# Values estimated by a neural network for real and hypothetical materials (not calculations)

Task: estimate the ML-hybrid DFT (HSE06) result for LiEuVF6 in C2/c.
Answer: estimated bandgap 0.66 eV

Q: What does ML-HSE06+D3 give for BaIn(OH)S2 in R-3m, no. 166?
A: The estimated bandgap is 2.73 eV.